Surrogate-model predictions

| Compound | Functional | Remark | W_sep [J/m²] |
|---|---|---|---|
| Cu3Au-type PaIr3(110)/D0a TaNi3(010) interface | ML-estimated r²SCAN+rVV10 | - | 5.01 |
| P6/mmm NdGa2(0001) on R-3m RbNdO2(10-14) | ML-estimated r²SCAN+rVV10 | this method failed a lab check: work of separation | 1.01 |
| Heusler Co2FeSi(110)/hexagonal WC(10-10) interface | ML-estimated r²SCAN+rVV10 | - | 4.23 |
| fcc Ag(111)/hexagonal Pt2Si3(10-10) interface | ML-estimated r²SCAN+rVV10 | - | 1.92 |